README: all listed values are machine-learned estimates of what the stated method would give and should not be cited as calculations or measurements. Some random noise has been added.

As for TiN(001) in contact with Y$_2$O$_3$(110) across an interface containing chlorine at a dose of 8.8e14 cm^-2 (remark: not checked against measurements), the interfacial work of separation with estimated r²SCAN comes out at 0.5 J m-2.
What does estimated r2SCAN+rVV10 give for the separation energy per unit area (after relaxation, impurity kept on the side that minimizes the energy) of Ir(111) on VN(001) with fluorine at an areal density of 11.9 nm^-2 where the two meet (remark: this method has passed no lab check, and failed one on pairs that react)? 0.9 J m-2.
Estimated r2SCAN+rVV10 puts the relaxed work of adhesion for the Cr(110)/CaF$_2$(111) boundary decorated with 7.9e14 zirconium atoms per square centimetre (remark: this method failed a lab check: a work of adhesion's change between two substrates) at 1.0 J m-2.
Estimated r²SCAN relaxed work of adhesion for Cu(111)/NaTaO$_3$(010) with 0.80 ML of carbon between film and substrate (remark: not checked against measurements): 0.4 J m-2.
For the interfacial work of separation (both surfaces relaxed, impurity retained by the one that binds it more strongly) of Co(0001) on Y$_2$SiO$_5$($\bar{1}$11) with hydrogen impurities at 9.2e14 cm⁻² between them (remark: not checked against measurements), estimated r²SCAN yields 0.7 J m-2.
Note that the estimated r2SCAN+rVV10 work of separation (relaxed separated slabs minus the joined interface, per unit area, with the impurity on its preferred side) for a layer of In(101) on a substrate of MgF$_2$(110) with fluorine impurities at 1.0e15 cm⁻² sandwiched between them (remark: this method failed a lab check: a work of adhesion's change between two substrates) is 0.92 J m-2.
In the estimated r2SCAN+rVV10 description of Sn(100) bonded to Pd$_2$Si(10$\bar{1}$1) with chlorine impurities at 7.0e14 cm⁻² in between (remark: this method has passed no lab check, and failed one on pairs that react), the work of separation (relaxed separated slabs minus the joined interface, per unit area, with the impurity on its preferred side) is about 0.62 J m-2.
We report the estimated r²SCAN film-substrate work of separation (including relaxation, with the impurity remaining on the surface where it is more stable) for Fe(110) deposited over 9.5 atoms/nm² of sulfur on PtCoO$_2$(11$\bar{2}$0) (remark: not checked against measurements) as about 0.8 J m-2.
The estimated r²SCAN data give the work of separation after relaxation for an interface holding 6.1 aluminum atoms per square nanometre between Al(001) and corundum-type Al$_2$O$_3$(0001) (remark: not checked against measurements) as 1.2 J m-2.
What does estimated r2SCAN+rVV10 give for the work of separation (relaxed separated slabs minus the joined interface, per unit area, with the impurity on its preferred side) of KTaO$_3$(110) coated with Rh(111), with a sheet density of 8.9e14 chlorine atoms per cm² at the boundary (remark: this method failed a lab check: a work of adhesion's change between two substrates)? 0.3 J m-2.
The relaxed separation work (lower of the values for leaving the impurity on the film or on the substrate) that estimated r²SCAN assigns to the Mg(0001)/Ti$_2$N(111) boundary decorated with 11.7 hydrogen atoms per square nanometre (remark: not checked against measurements) is about 1.26 J m-2.
For the work of adhesion (energy per area to part the interface into relaxed surfaces, leaving the impurity where the energy is lower) of Al(111) on ε-TaN-type TaN(11$\bar{2}$0) with an amount of phosphorus equivalent to 0.33 ML trapped beneath the film (remark: this method has passed no lab check, and failed one on pairs that react), estimated r2SCAN+rVV10 yields 1.2 J m-2.
